Learned estimates of DFT results for known or invented materials (not first-principles results).

Crystal  Space group  Functional  Remark  Result
rhombohedral Mo26Ge  R-3m, No. 166  ML-r2SCAN meta-GGA  -  rigidity modulus 117 GPa
tetragonal Sr8Ba23TlO32  P4/mmm, No. 123  ML-r2SCAN meta-GGA  -  predicted energy band gap 0.12 eV
triclinic Al2Zn3Se6  P-1, No. 2  ML-r2SCAN+rVV10  -  mh* 1.07 m₀
Gd2BiO2(001)/MgO(100) interface  -  ML-r2SCAN+rVV10  this method failed a lab check  work of separation per unit area 0.46 J/m²